compound	symmetry	system	method	remark	result
Ta29AsN50	Cm, monoclinic	-	ML-DFT-r2SCAN	-	incompressibility 245 GPa
lithium indium telluride	I-42d, tetragonal	Sb substituting for Te	an ML model of the study of a defect (r²SCAN+rVV10, against HSE06's band edges)	further charges may be stable	defect formation energy at mid-gap under the most favorable growth conditions 1.0 eV
SrLaScSiO6	R-3, rhombohedral	(0001) surface	ML-r²SCAN+rVV10	-	surface energy 1.5 J/m²
a-(Y2O3)0.408(HfO2)0.31(TiO2)0.282	-	-	ML-r²SCAN+rVV10	a learned potential made the glass	density 6.0 g/cm^3
Cs2MgS2	Ibam, orthorhombic	-	ML-r²SCAN+rVV10	-	conduction-band effective mass 0.3 m_0
BaPbS4	C2/c, monoclinic	-	ML-DFT-r2SCAN	-	conduction-band effective mass 0.6 m_0
HfW2(111) contact to Sb2Te3(0001)	-	-	ML-r²SCAN+rVV10 with HSE06 band edges	this method failed a lab check	barrier height ΦBn -0.1 eV
Cu2HgSiTe4	Pnma, orthorhombic	-	ML-r²SCAN+rVV10	-	predicted band gap 0.4 eV